Learned estimates of DFT results for known or invented materials

ML-r²SCAN+U run on Sr3NiRu2O9 (P6_3/mmc, #194) finished: energy of zero-point lattice vibrations = 58 meV per atom
ML-r²SCAN+U run on LiLaCu2O4 (I4/mmm, #139) finished: energy of zero-point lattice vibrations = 56 meV per atom
ML-r²SCAN run on Nd2Zn5Ge3 (Amm2) finished: energy of zero-point lattice vibrations = 25 meV per atom
ML-r²SCAN run on WMg7 (Fm-3m, #225) finished: energy of zero-point lattice vibrations = 35 meV per atom
ML-r²SCAN run on Ca(BrO3)2 (Fdd2, #43) finished: energy of zero-point lattice vibrations = 65 meV per atom
ML-r²SCAN+rVV10 run on Ca3AlBAs4 (R-3m, #166) finished: energy of zero-point lattice vibrations = 39 meV per atom
ML-r²SCAN+rVV10 run on ordered Ca0.75Sr0.25S (Cmmm, #65) finished: energy of zero-point lattice vibrations = 36 meV per atom
ML-r²SCAN run on SrBiO2Br (Cmcm, #63) finished: energy of zero-point lattice vibrations = 41 meV per atom
ML-r²SCAN run on AgRuBiO6 (P-31c, #163) finished: energy of zero-point lattice vibrations = 58 meV per atom
ML-r²SCAN+U run on Ca2MnSeO5 (Pnma) finished: energy of zero-point lattice vibrations = 58 meV per atom
ML-r²SCAN+rVV10 run on Na2PaBr6 (P-4, #81) finished: energy of zero-point lattice vibrations = 19 meV per atom
ML-r²SCAN run on Sr11Ta3O18 (Cmme, #67) finished: energy of zero-point lattice vibrations = 50 meV per atom
ML-r²SCAN run on Sr2Ca3Ga2Ag3Au4 (C2/m, #12) finished: energy of zero-point lattice vibrations = 19 meV per atom
ML-r²SCAN run on SnMoO4 (P213) finished: energy of zero-point lattice vibrations = 63 meV per atom
ML-r²SCAN run on Ba3InLuO6 (R-3c, #167) finished: energy of zero-point lattice vibrations = 45 meV per atom
ML-r²SCAN run on DyCrOTe2 (C2/m, #12) finished: energy of zero-point lattice vibrations = 34 meV per atom
ML-r²SCAN+rVV10 run on HfTa3Cu2RuS11 (Cm, #8) finished: energy of zero-point lattice vibrations = 43 meV per atom
ML-r²SCAN run on FeGaSe3 (Pnma) finished: energy of zero-point lattice vibrations = 30 meV per atom
ML-r²SCAN+rVV10 run on Ca2MnP2 (Ibam, #72) finished: energy of zero-point lattice vibrations = 37 meV per atom
ML-r²SCAN+U run on Ra3Fe2Se6 (I4/mmm, #139) finished: energy of zero-point lattice vibrations = 21 meV per atom
ML-r²SCAN run on Si6Ge5 (R-3c, #167) finished: energy of zero-point lattice vibrations = 49 meV per atom
ML-r²SCAN run on TaMn4Ga (F-43m, #216) finished: energy of zero-point lattice vibrations = 35 meV per atom
ML-r²SCAN+U run on TiIn(BO3)2 (P-1, #2) finished: energy of zero-point lattice vibrations = 100 meV per atom
ML-r²SCAN run on ordered Na3VTe0.25Se3S0.75 (P-1, #2) finished: energy of zero-point lattice vibrations = 29 meV per atom